Predictions of a model fitted to DFT for real and hypothetical materials (not first-principles results):

ML-DFT (r2SCAN) gives orthorhombic Mg2Ga2O5 (Pbca) an isochoric specific heat at 298 K of 0.620 J/(g K).
ML-r2SCAN+rVV10 gives monoclinic Tl2ZnZrTe4 (C2/c) an isochoric specific heat at 298 K of 0.181 J/(g K).
ML-r2SCAN+rVV10 gives monoclinic C12H8BO10 (C2/m) an isochoric specific heat at 298 K of 0.961 J/(g K).
ML-DFT (r2SCAN) gives trigonal SrGa2TiN4 (P3121) an isochoric specific heat at 298 K of 0.455 J/(g K).
ML-DFT (r2SCAN) predicts that monoclinic Ca2RhZrO6 (P21/c) has an isochoric specific heat at 298 K of 0.534 J/(g K).
ML-DFT (r2SCAN) predicts that rhombohedral K4NdDy3Te8 (R32) has an isochoric specific heat at 298 K of 0.215 J/(g K).
ML-DFT (r2SCAN) gives triclinic SrCd(SeO4)2 (P-1) an isochoric specific heat at 298 K of 0.463 J/(g K).
ML-r2SCAN+rVV10 predicts that tetragonal Mg4MnSe5 (I-4) has an isochoric specific heat at 298 K of 0.423 J/(g K).
ML-DFT (r2SCAN) gives CuMoO3 (P-1) an isochoric specific heat at 298 K of 0.463 J/(g K).
ML-r2SCAN+rVV10 gives tetragonal CsNdTe4 (P4/nbm) an isochoric specific heat at 298 K of 0.187 J/(g K).
ML-DFT (r2SCAN) gives hexagonal Ba4Al5 (P63/mmc) an isochoric specific heat at 298 K of 0.313 J/(g K).
ML-r2SCAN+rVV10 gives Ba3Sr3MnTe3S5 (P-1) an isochoric specific heat at 298 K of 0.281 J/(g K).
ML-r2SCAN+U gives tetragonal CrSiNbO6 (P42nm) an isochoric specific heat at 298 K of 0.569 J/(g K).
ML-r2SCAN+U predicts that monoclinic Y2Mn5CoSbO14 (Pm) has an isochoric specific heat at 298 K of 0.510 J/(g K).
ML-DFT (r2SCAN) predicts that orthorhombic Al4SnO7 (Pmn21) has an isochoric specific heat at 298 K of 0.588 J/(g K).
ML-DFT (r2SCAN) predicts that tetragonal PbSnF4 (lead tetrafluorostannate) (I4/mcm) has an isochoric specific heat at 298 K of 0.349 J/(g K).
ML-DFT (r2SCAN) predicts that orthorhombic La6Cu2Sb3Te3F7 (Pmm2) has an isochoric specific heat at 298 K of 0.267 J/(g K).
ML-DFT (r2SCAN) gives monoclinic Ta4CSe5 (C2/m) an isochoric specific heat at 298 K of 0.199 J/(g K).
ML-r2SCAN+rVV10 gives Pb10H8MnN6O4S2 (P-1) an isochoric specific heat at 298 K of 0.245 J/(g K).
ML-r2SCAN+U gives orthorhombic MgSeO4 (magnesium selenate) (Cmcm) an isochoric specific heat at 298 K of 0.636 J/(g K).
ML-r2SCAN+rVV10 predicts that Sr2InF7 (P21/c) has an isochoric specific heat at 298 K of 0.520 J/(g K).
ML-DFT (r2SCAN) predicts that Ac2YO3F3 (P4/nmm) has an isochoric specific heat at 298 K of 0.306 J/(g K).
ML-r2SCAN+rVV10 predicts that Sr2PoS (R-3m) has an isochoric specific heat at 298 K of 0.234 J/(g K).
ML-r2SCAN+rVV10 gives triclinic Zn9Ga2Te5Se2S5 (P-1) an isochoric specific heat at 298 K of 0.318 J/(g K).